Surrogate-model predictions

ML-predicted HSE06 run on BN (space group F-43m), Cd_B-Sc_B pair (remark: shallow levels aren't counted) finished: transition level above valence band (0/-1) = 1.55 eV
surrogate HSE06 run on cubic Y2O3, Ag replacing an Y atom paired with a Ca_Y substitution (remark: shallow levels aren't counted) finished: E(-1/-2) − E_VBM = 1.65 eV
estimated HSE06 run on germanium, Zn on Ge's site next to Zn on Ge's site (remark: shallow levels aren't counted) finished: thermodynamic -1/-2 level above the valence band = 0.15 eV
ML-HSE06 run on monoclinic HfO2 (space group P21/c), Li at an interstitial site immediately neighbouring an interstitial Li atom (remark: shallow levels aren't counted) finished: +2/0 thermodynamic level (from VBM) = 4.99 eV
ML-predicted HSE06 run on wurtzite AlN (space group P63mc), Zn_Al substitutional defect paired with an interstitial Co atom at nearest-neighbour distance (remark: shallow levels aren't counted) finished: position of the +2/+1 level above the VBM = 0.75 eV
estimated HSE06 run on wurtzite GaN (space group P63mc), complex of Si substituting for N and a Ga vacancy (remark: shallow levels aren't counted) finished: E(+2/+1) − E_VBM = 1.61 eV
ML-predicted HSE06 run on 2H-WS2 (space group P63/mmc), first-neighbour pair formed by one Na atom in place of a host W atom and the Be_W substitutional defect (remark: shallow levels aren't counted) finished: 0/-1 ionization level above the VBM = 0.06 eV
ML-HSE06 run on rock-salt MgO, substitutional Cu on the Mg site adjacent to Ga substituting for Mg (remark: shallow levels aren't counted) finished: transition level above valence band (+1/0) = 3.22 eV
estimated HSE06 run on β-Ga2O3 (space group C2/m), nearest-neighbor pair of Sc on the Ga site and S replacing an O atom (remark: shallow levels aren't counted) finished: energy of the +2/0 transition above the valence band top = 1.65 eV
ML-estimated HSE06 run on sinoite (Si2N2O), interstitial Li next to substitutional Te on the O site (remark: shallow levels aren't counted) finished: ε(+1/-1) referenced to the valence band edge = 4.7 eV
ML-estimated HSE06 run on 4H-SiC (space group P63mc), complex of Si replacing a C atom and a K atom at an interstitial site (remark: shallow levels aren't counted) finished: thermodynamic +2/+1 level above the valence band = 0.01 eV
ML-estimated HSE06 run on alpha-Al2O3 (space group R-3c), Hf on Al's site next to Ta on Al's site (remark: shallow levels aren't counted) finished: -1/-2 level relative to the VBM = 7.37 eV